Values estimated by a neural network for materials that may not exist (not simulated directly):

Within ML-r2SCAN with HSE06 band edges, Ag vacancy in Ag3Sn2Si3P6 (space group I-43m) (in the growth that favours it most) (remark: further charges may be stable) is found to have a defect formation energy of the -1 charge state for EF at the valence band edge of 0.08 eV. Within ML-r2SCAN with HSE06 band edges, N on S's site in Cu2CdSiSe2S2 (space group C2) (in the growth that favours it most) (remark: further charges may be stable) is found to have a defect formation energy of the -1 charge state for EF at the valence band edge of 3.46 eV. Interstitial As in InAs (space group F-43m) (in the growth that favours it most) was studied in ML-r2SCAN with HSE06 band edges (remark: further charges may be stable), where its defect formation energy of the -1 charge state for EF at the valence band edge equals 3.66 eV. Cerium substituting for copper in tetragonal Cu₂GaBS₄ (space group I4̄) (defect formation energy minimized over growth conditions) was studied in ML-r2SCAN with HSE06 band edges (remark: further charges may be stable), where its defect formation energy of the -1 charge state for EF at the valence band edge equals 7.39 eV. C on P's site in YP5 (space group P21/m) (in the growth that favours it most) was studied in ML-r2SCAN with HSE06 band edges (remark: further charges may be stable), where its defect formation energy of the -1 charge state for EF at the valence band edge equals 2.67 eV. The H_i defect in perovskite RhScO3 (at the chemical potential limit most favorable to the defect) was studied in ML-r2SCAN with HSE06 band edges (remark: further charges may be stable), where its defect formation energy of the -1 charge state for EF at the valence band edge equals 4.62 eV. Interstitial H in Cu2InAlS4 (space group I-42m) (in the growth that favours it most) was studied in ML-r2SCAN with HSE06 band edges (remark: further charges may be stable), where its defect formation energy of the -1 charge state for EF at the valence band edge equals 3.23 eV. The Li_Mg defect in BiMgBa2Sb (space group Cmc2_1, No. 36) (at the chemical potential limit most favorable to the defect) was studied in ML-r2SCAN+rVV10 with HSE06 band edges (remark: further charges may be stable), where its defect formation energy of the -1 charge state for EF at the valence band edge equals 0.92 eV. Within ML-r2SCAN+rVV10 with HSE06 band edges, the O_As defect in In8As7P (space group F-43m, No. 216) (at the chemical potential limit most favorable to the defect) (remark: further charges may be stable) is found to have a defect formation energy of the -1 charge state for EF at the valence band edge of 2.88 eV. The Nb_Hf defect in HfSe2 (space group P-3m1, No. 164) (at the chemical potential limit most favorable to the defect) was studied in ML-r2SCAN+rVV10 with HSE06 band edges (remark: further charges may be stable), where its defect formation energy of the -1 charge state for EF at the valence band edge equals 1.48 eV. Interstitial H in BiSbO4 (space group C2/c) (in the growth that favours it most) was studied in ML-r2SCAN with HSE06 band edges (remark: further charges may be stable), where its defect formation energy of the -1 charge state for EF at the valence band edge equals 5.20 eV. The B_Ge defect in GeSi7 (space group P-43m, No. 215) (at the chemical potential limit most favorable to the defect) was studied in ML-r2SCAN with HSE06 band edges (remark: further charges may be stable), where its defect formation energy of the -1 charge state for EF at the valence band edge equals 1.28 eV. Within ML-r2SCAN+rVV10 with HSE06 band edges, the As_In defect in InAsO4 (space group I-4, No. 82) (at the chemical potential limit most favorable to the defect) (remark: further charges may be stable) is found to have a defect formation energy of the -1 charge state for EF at the valence band edge of 5.35 eV. Within ML-r2SCAN with HSE06 band edges, the Ga_Ge defect in ZnGeAs2 (space group I-42d, No. 122) (at the chemical potential limit most favorable to the defect) (remark: further charges may be stable) is found to have a defect formation energy of the -1 charge state for EF at the valence band edge of 0.35 eV. Interstitial H in LiBeN (space group P21/c) (in the growth that favours it most) was studied in ML-r2SCAN with HSE06 band edges (remark: further charges may be stable), where its defect formation energy of the -1 charge state for EF at the valence band edge equals 4.47 eV. The Cl_Se defect in Ga3AgAs2Se2 (space group P-4m2, No. 115) (at the chemical potential limit most favorable to the defect) was studied in ML-r2SCAN with HSE06 band edges (remark: further charges may be stable), where its defect formation energy of the -1 charge state for EF at the valence band edge equals 2.57 eV.